Estimates, from a fitted model

For each compound: ML-estimated heat of formation [eV/atom]; ML-estimated Debye temperature [kelvin]; ML-estimated shear modulus [GPa]; ML-estimated Young's modulus [GPa]
rubidium platinum chloride Rb2PtCl4, -1.58, 148, 7.4, 18.2
CaHo$_2$, -0.03, 173, 15, 37.3
Cs$_7$FeSn$_3$Cl$_{22}$, -1.73, 135, 6.0, 14.9
Nb$_3$Ag$_6$F$_{11}$, -2.02, 203, 18, 48.6
LaZnBr$_5$, -1.82, 165, 11, 29.3
Zr5W3, -0.05, 239, 44, 117
ZnCu$_2$Te, -0.20, 208, 25, 66
Tb3O4, -3.84, 369, 63, 164
Hg$_3$N$_2$, 0.44, 140, 19, 49.6
RuFO, -1.41, 423, 58, 156
TaAl, -0.29, 365, 90, 235
Gd$_2$SCl$_{0.2}$Br$_{3.8}$, -2.23, 175, 16, 41.8
Ca$_3$Sb$_7$, -0.61, 221, 22, 54
KLi$_3$IrO$_4$, -1.69, 354, 29, 77
Li3CO2, -1.75, 540, 25, 63
AuO, -0.02, 185, 22, 58
Bi$_{0.95}$As$_{0.05}$Sb$_{0.15}$, 0.00, 129, 14, 40.3
Ba$_2$O$_3$, -2.45, 274, 30, 77
Eu$_2$B$_5$IO$_9$, -2.83, 390, 39, 96
GeTa$_2$, -0.38, 345, 110, 274
Cd(BrO$_3$)$_2$, -0.33, 228, 15, 37.7
Mn$_{2.96}$Sn$_{0.04}$O$_4$, -2.03, 488, 52, 137
Na$_3$Eu$_6$Si$_2$C$_3$O$_8$, -2.28, 343, 41, 102
Co$_{0.58}$Mn$_{0.42}$Cr$_2$O$_4$, -2.20, 568, 75, 194